Approximate values: calculated results with some random noise added.

Approximate HSE06 predicts the E_b for Fermi level at the conduction band minimum (positive means attraction) for a Ge_C-Ge_C pair in cubic diamond (carbon) to be -2.74 eV.
The CBM of ZnSe0.5Te0.5 relative to Hg0.4375Zn0.5625Se that approximate HSE06 + SOC assigns to a HgxZn1−xSe (x = 0.4375)/ZnSe1−xTex (x = 0.5) heterostructure (substrate: ZnSe0.5Te0.5(110)) is 1.31 eV.
With exchange and correlation described by approximate r2SCAN, the interface segregation energy E_seg with respect to bulk Ge for Te substituting for Ge or Si at the interface between Si0.5Ge0.5 and the Ge(001) substrate (incorporated dose: 1.55x10^14 at/cm2) (remark: the alloy is an ordered stand-in) is -0.23 eV.
For F on O's site next to Li on Zn's site in InGaZnO4 (P2/m, an ordered alloy), the approximate HSE06 E_b for neutral pair from neutral constituents (positive means attraction) is 3.87 eV.
The approximate HSE06 E_b for Ti_Al⁺ + Y_Al⁰ ⇌ (Ti_Al-Y_Al)⁺ (positive means attraction) for an Y_Al-Ti_Al pair in α-alumina (No. 167) is about 0.1 eV.
Based on approximate r2SCAN, the charge-state transition level (2+/0) referenced to the VBM for a Mg_Cu-Mg_Cu pair in cuprite cuprous oxide (remark: the host may rearrange around Mg_Cu–Mg_Cu(0)) is estimated at 0.3 eV.
In the approximate r2SCAN description of strontium in silver at 800 K, the segregation energy at the most favorable site is about -1.40 eV.
The predicted electron injection barrier shift for P for Si in plane 5 (site 8, with 4 Si as neighbours) at a contact of amorphous Ti0.50Si0.50 on Si, wide sample 1, using approximate HSE06 + SOC, is -0.39 eV.
The approximate r2SCAN data give the highest transition state energy for dopant hopping for vacancy-assisted diffusion of substitutional vanadium on tantalum sites in tantalum nitride (No. 187, WC-type) as about 2.6 eV.
Checked the approximate r2SCAN grain boundary segregation free energy for titanium in silver at 450 K and got about -0.01 eV.
The predicted upper bound on the migration barrier in the (0 1 0) plane for gold interstitial migration in HZO (No. 7, ordered ferroelectric, q=+3) (remark: r2SCAN's barrier changed by +0.33 eV from the smaller supercell to the larger, so it may not be converged in the cell's size), using approximate r2SCAN, is 2.10 eV.
As for antimony interstitial migration in titanium dioxide (No. 136, rutile, q=+5) (remark: r2SCAN's barrier changed by -0.58 eV from the smaller supercell to the larger, so it may not be converged in the cell's size), the upper bound on the 3D migration barrier with approximate r2SCAN comes out at 1.45 eV.
As for a Ga_Si-C_Si pair in zinc-blende SiGe (ordered alloy structure) (remark: C_Si–Ga_Si(-1) can rearrange into a lower defect; C_Si(0) can rearrange into a lower defect), the E_b for C_Si⁰ + Ga_Si⁻ ⇌ (C_Si-Ga_Si)⁻ (positive means attraction) with approximate r2SCAN comes out at -0.27 eV.
Result for a H_i-C_Al pair in α-alumina, approximate HSE06 level, E_b for Fermi level in the middle of the gap (positive means attraction): about 2.72 eV.
Density functional theory with approximate HSE06 puts the E_b for neutral pair from neutral constituents (positive means attraction) for Si on As's site next to a vacancy of As in cubic BAs (F-43m) (remark: Si_As–v_As(0) can rearrange into a lower defect; v_As(0) can rearrange into a lower defect) at 1.4 eV.
The table lists the approximate r²SCAN with HSE06 band edges barrier height Φ_Bn for a film of NbZn3 on 6H-SiC(000-1) (remark: this method failed its lab check) as 2.11 eV.
For reference, the approximate r2SCAN acceptor ionization energy (0/-) for a Hf_Si-Hf_Si pair in β-silicon nitride is 3.52 eV.
